| Formula | Symmetry | Case | Functional | Remark | Result |
|---|---|---|---|---|---|
| Ho(TeO3)Cl | Pnma | - | ML-DFT-HSE06 | 4f levels left out | predicted E_g 5.37 eV |
| BaMn3S4 | Cmc21 | - | ML-DFT-PBEsol | - | predicted E_g 1.06 eV |
| Zn3Hg6Mo2O15 | No. 4 | - | ML-r2SCAN+rVV10 | without LO-TO splitting | ω_max(Γ) 883 1/cm |
| β-(AlxGa1−x)2O3 (x = 0.375)/β-(AlxGa1−x)2O3 (x = 0.625), strained to β-Al0.5In0.25Ga1.25O3 (010) | - | - | an ML model of a dielectric-dependent hybrid with spin–orbit coupling | this method failed a lab check | band offset CBM(β-Al1.25Ga0.75O3) − CBM(β-Al0.75Ga1.25O3) 0.51 eV |
| ZrNi in contact with H-terminated diamond(001) | - | - | ML-r2SCAN with HSE06 band edges | this method failed a lab check | electron Schottky barrier 4.09 eV |
| Pm-3m MgAg(110) on Fd-3m C(110), fit 3 | - | - | ML-r2SCAN+rVV10 | this method failed a lab check | work of separation 2.66 J/m2 |
| amorphous Nb0.68In0.23Si0.09O2.225 | - | - | ML-DFT-r2SCAN | a learned potential made the glass | static dielectric constant ε_0 18.5 |
| KNa2SbSe4 | I-42m | - | ML-DFT-HSE06 | - | predicted E_g 2.34 eV |
| Mn7Al | No. 187 | (10-10) face | ML-DFT-r2SCAN | - | surface energy 1.65 J/m2 |
| ScCdGa3AgF9 | No. 2 | - | ML-DFT-HSE06 | - | predicted E_g 2.04 eV |
| Ti2Fe9Si4Rh15 | No. 166 | (21-31) face | ML-DFT-r2SCAN | - | work function Φ 4.35 eV |
| Ca2As2O7 | No. 92 | native O interstitial (O_i), optimal growth conditions for forming the defect | ML-r2SCAN with HSE06 band edges | further charges may be stable | formation energy with the Fermi level at midgap 2.55 eV |
| Ba2YInO5 | No. 36 | - | ML-DFT-HSE06 | - | ion-clamped dielectric constant 3.81 |
| AlxGa1−xSb (x = 0.25)/ZnxCd1−xSe (x = 0.1875), strained to GaSb (110) | - | - | ML-HSE06 with spin–orbit coupling | this method failed a lab check | band offset VBM(Al0.25Ga0.75Sb) − VBM(Zn0.1875Cd0.8125Se) 1.43 eV |
| amorphous W0.52Al0.36B0.12O2.28 | - | - | ML-r2SCAN+rVV10 | a learned potential made the glass | density (d) 4.59 g cm⁻³ |
| Zr3RhS | No. 63 | - | ML-DFT-r2SCAN | - | predicted E_g 0.00 eV |
| AlxGa1−xAs (x = 0.125)/InAs1−xPx (x = 0.6875), strained to GaAs (110) | - | - | ML-HSE06 with spin–orbit coupling | this method failed a lab check | band offset CBM(InAs0.3125P0.6875) − CBM(Al0.125Ga0.875As) -0.32 eV |
| V12PtSi3 | No. 47 | - | ML-DFT-r2SCAN | - | predicted E_g 0.00 eV |
| Fe3PdGe | No. 12 | - | ML-DFT-r2SCAN | - | modulus of rigidity (G) 48.1 GPa |
| KHSO4 | No. 14 | (0 1 1) face, from the bulk band edges | ML-DFT-HSE06 | - | ionisation energy 8.03 eV |
| CaYAl3O7 | No. 14 | - | ML-HSE06 with spin-orbit coupling where it matters, over all directions | - | average electron effective mass 0.46 m_0 |
| amorphous YAlLaZrOxNy (Y:Al:La:Zr = 73:11:10:6, O:N = 67:33) | - | - | ML-r2SCAN with HSE06's shift | a learned potential made the glass; this method failed a lab check | predicted optical gap E_opt from Tauc extrapolation 3.34 eV |
| IrO2 in contact with α-Ga2O3(0001) | - | - | ML-DFT-r2SCAN | - | energy per unit interface area 1.25 J/m2 |
| BeCu3PbO6 | No. 62 | - | ML-r2SCAN+U | - | predicted E_g 0.81 eV |
| Sr(111)/ZnWO4(010) stack | - | - | ML-r2SCAN+rVV10 | this method failed a lab check | work of separation 1.63 J/m2 |
| AgHg2GaTe4 | I-42m | Sr on Ga's site | an ML model of the study of a defect (r2SCAN, against HSE06's band edges) | further charges may be stable | mid-gap defect formation energy in the most favourable chemical-potential limit 1.84 eV |
| Mg6NiMn | No. 166 | - | ML-DFT-r2SCAN | - | predicted E_g 0.00 eV |
| CuZn(110)/GaPO4(01−12) stack | - | - | ML-r2SCAN+rVV10 | this method failed a lab check | work of separation 0.72 J/m2 |
| Zr5Rh4Cu | No. 221 | - | ML-DFT-r2SCAN | - | formation energy from the elements -0.66 eV per atom |
| VSI | No. 216 | - | ML-r2SCAN+rVV10 | - | formation energy from the elements -0.95 eV per atom |
| CsAsO3 | No. 19 | (0 1 0) face, from the bulk band edges | ML-DFT-HSE06 | - | ionisation energy 8.22 eV |
| Hf3Sc3WC3N13 | C2/c | - | ML-r2SCAN+rVV10 | - | effective hole mass 1.82 m_0 |